Surrogate-model predictions

CuAu (101) bonded to YSi (010) by estimated r²SCAN+rVV10 (remark: this method has passed no lab check, and failed one on pairs that react) => ideal work of separation (W$_{sep}$) 2.31 J/m2
cubic AlAs (110)/cubic GaP (100) junction by estimated r²SCAN+rVV10 => separation work 1.11 J/m2
tetragonal ZrH$_2$ (112)/tetragonal Mo$_5$Si$_3$ (101) junction by estimated r²SCAN+rVV10 => separation work 3.38 J/m2
fcc Cu (110)/C15 ScNi$_2$ (110) junction by estimated r²SCAN+rVV10 => separation work 3.95 J/m2
Al (111) bonded to LiYF$_4$ (101) by estimated r²SCAN+rVV10 (remark: this method failed a lab check: a work of adhesion's change between two substrates) => ideal work of separation (W$_{sep}$) 0.39 J/m2
Zr (0001) bonded to LiCl (001) by estimated r²SCAN+rVV10 (remark: this method failed a lab check: a work of adhesion's change between two substrates) => ideal work of separation (W$_{sep}$) 0.52 J/m2
hexagonal BeO (0001)A/orthorhombic PbBr$_2$ (001) junction by estimated r²SCAN+rVV10 => separation work 0.51 J/m2
Fd-3m LaRh2(110) on I-42d ZnGeP2(110) by estimated r²SCAN+rVV10 (remark: this method failed a lab check: work of separation) => separation work 2.83 J/m2
cubic Si (100)/cubic NaCl (110) junction by estimated r²SCAN+rVV10 => separation work 0.52 J/m2
L12 NbRh$_3$ (100)/hexagonal PtSn (10$\bar{1}$0) junction by estimated r²SCAN+rVV10 => separation work 2.99 J/m2
L12 CuAu$_3$ (100)/orthorhombic Ag$_2$SO$_4$ (111) junction by estimated r²SCAN+rVV10 (remark: this method failed a lab check: work of separation) => separation work 1.34 J/m2
Ruddlesden-Popper Ba$_2$ZrS$_4$ (001)/orthorhombic RuSb$_2$ (010) junction by estimated r²SCAN+rVV10 => separation work 0.49 J/m2
P-62m Pd2Si(0001) on P63/mmc Pm(0001) by estimated r²SCAN+rVV10 => separation work 3.51 J/m2
orthorhombic FeP$_2$ (101)/PbFCl-type LaSF (001) junction by estimated r²SCAN+rVV10 => separation work 1.22 J/m2
bcc Na (100)/L12 ScRh$_3$ (110) junction by estimated r²SCAN+rVV10 => separation work 1.58 J/m2
cubic TaIr$_3$ (100)/B20 PdGa (100) junction by estimated r²SCAN+rVV10 => separation work 3.7 J/m2